Estimates for ideal, clean interfaces

Calculations on orthorhombic Na₂PtO₂(011) covered by SiC(111)B [F4̄3m] with ML-predicted r2SCAN+rVV10 yield a work of separation of 1.71 J/m².

With ML-predicted r2SCAN+rVV10, we obtain for Pm-3m NbIr3(110) on Im-3m Na(100) a work of separation of 2.08 J/m².

With ML-predicted r2SCAN+rVV10, we obtain for P63/mmc Dy(10-11) on F-43m BN(110) (remark: this method failed a lab check: work of separation) a work of separation of 2.43 J/m².

Calculations on 4H SiC(112̄0) covered by orthorhombic GeAsSe(001) with ML-predicted r2SCAN+rVV10 yield a work of separation of 0.99 J/m².

Calculations on hexagonal Hf(101̄1) covered by α-Al(100) with ML-predicted r2SCAN+rVV10 yield a work of separation of 3.42 J/m².

Calculations on tetragonal TiAl₃(101) covered by tetragonal Hf₂Si(211) with ML-predicted r2SCAN+rVV10 yield a work of separation of 3.37 J/m².

With ML-predicted r2SCAN+rVV10, we obtain for P4/mmm BaNb4O6(001) on Fm-3m Rh(100) a work of separation of 2.18 J/m².

With ML-predicted r2SCAN+rVV10, we obtain for Fm-3m ErAs(100) on R-3m Ba2PCl(10-14) (remark: this method failed a lab check: work of separation) a work of separation of 0.73 J/m².

Calculations on Ti(0001) on YF3(111) (β-YF3 structure) with ML-predicted r2SCAN+rVV10 (remark: this method failed a lab check: a work of adhesion's change between two substrates) yield a work of separation of 1.34 J/m².

With ML-predicted r2SCAN+rVV10, we obtain for Fd-3m MgAl2O4(111) on R-3c InF3(01-12) a work of separation of 1.62 J/m².

With ML-predicted r2SCAN+rVV10, we obtain for hexagonal WS₂(0001) covered by orthorhombic ThS₂(001) a work of separation of 0.39 J/m².

With ML-predicted r2SCAN+rVV10, we obtain for I-4 Zr3Te(110) on C2/c SrGa4O7(110) (remark: this method failed a lab check: work of separation) a work of separation of 2.62 J/m².

With ML-predicted r2SCAN+rVV10, we obtain for orthorhombic BaI₂(001) covered by TiSi₂(001) [Cmcm] (remark: this method failed a lab check: work of separation) a work of separation of 0.39 J/m².

With ML-predicted r2SCAN+rVV10, we obtain for B3 BeTe(111)A covered by α-Al(110) (remark: this method failed a lab check: work of separation) a work of separation of 0.73 J/m².

With ML-predicted r2SCAN+rVV10, we obtain for tetragonal NbP(001) covered by cubic RhSi(111) a work of separation of 4.5 J/m².

Calculations on cubic FeNi₃(111) covered by TaN(101̄0) [P6̄2m] with ML-predicted r2SCAN+rVV10 yield a work of separation of 3.81 J/m².

Calculations on B2 SmRh(100) covered by cubic HfC(100) with ML-predicted r2SCAN+rVV10 yield a work of separation of 3.21 J/m².

With ML-predicted r2SCAN+rVV10, we obtain for NiAl(110) on Mo2B(101) (CuAl2 structure) (remark: this method has passed no lab check, and failed one on pairs that react) a work of separation of 3.67 J/m².

Calculations on L21 Co₂MnGe(111) covered by hexagonal WC(101̄0) with ML-predicted r2SCAN+rVV10 yield a work of separation of 4.82 J/m².

With ML-predicted r2SCAN+rVV10, we obtain for orthorhombic Zr₂Se(010) covered by tetragonal FeNi(001) a work of separation of 3.22 J/m².

Calculations on body-centered cubic Ra(110) covered by fcc Cu(110) with ML-predicted r2SCAN+rVV10 yield a work of separation of 1.89 J/m².

With ML-predicted r2SCAN+rVV10, we obtain for Pm-3m Ca3BiN(110) on P42/mnm SnO2(110) a work of separation of 1.79 J/m².

With ML-predicted r2SCAN+rVV10, we obtain for ZrO₂(111) (baddeleyite structure) covered by Pb(001) (remark: this method failed a lab check: a work of adhesion's change between two substrates) a work of separation of 0.42 J/m².

Calculations on orthorhombic CaH₂(011) covered by face-centered cubic Pt(100) with ML-predicted r2SCAN+rVV10 (remark: this method failed a lab check: work of separation) yield a work of separation of 2.94 J/m².

Calculations on KBr(110) (rock salt structure) covered by Pt(111) with ML-predicted r2SCAN+rVV10 (remark: this method failed a lab check: a work of adhesion's change between two substrates) yield a work of separation of 0.63 J/m².

Calculations on P-62m TaN(10-10) on Fd-3m MgAl2O4(111) with ML-predicted r2SCAN+rVV10 (remark: this method failed a lab check: work of separation) yield a work of separation of 3.89 J/m².

Calculations on orthorhombic CaTiO₃(100) covered by cubic Si(100) with ML-predicted r2SCAN+rVV10 yield a work of separation of 1.46 J/m².

With ML-predicted r2SCAN+rVV10, we obtain for P-3m1 PdTe2(0001) on C2/m Ni3Sn4(20-1) a work of separation of 1.29 J/m².

Calculations on cubic KCl(100) covered by orthorhombic CuSe₂(010) with ML-predicted r2SCAN+rVV10 (remark: this method failed a lab check: work of separation) yield a work of separation of 0.22 J/m².

Calculations on Cmce CoGe2(110) on Fm-3m Co2MnGe(110) with ML-predicted r2SCAN+rVV10 yield a work of separation of 3.19 J/m².

With ML-predicted r2SCAN+rVV10, we obtain for body-centered cubic Nb(110) covered by tetragonal CrO₂(110) a work of separation of 3.9 J/m².

Calculations on Pm-3m YbHg(111) on Cmcm CaTi2O4(010) with ML-predicted r2SCAN+rVV10 yield a work of separation of 1.81 J/m².